Estimates, from a fitted model

For each compound: ML-estimated linear thermal expansion coefficient [10⁻⁶/K]; ML-estimated average volume per atom [Å³]
Nb3Sn0.225Pd0.675: 8 17.40
Y2SO6: 11 11.98
SrRb2Cr2O8: 24 16.25
Sn0.74Pd0.26: 16 22.4
Sc2TlB: 11 18.43
Ta2RhC: 6.6 13.61
TiSi9P2: 6.6 17.38
Sr2C3: 15 19.22
monoclinic KGaGe2O6 (C2/c): 8 13.04
ZnCo2Pb2P6S15: 14 21.6
hexagonal Tc0.9Rh0.1 (P63/mmc): 7.6 14.24
Ca4Ta3Pb2NO14: 11 13.66
MnNi2O4: 10 9.85
Ir0.6Rh0.4: 7.2 13.95
EuNdCuSe3: 13 24.8
B2Ir: 6.9 9.13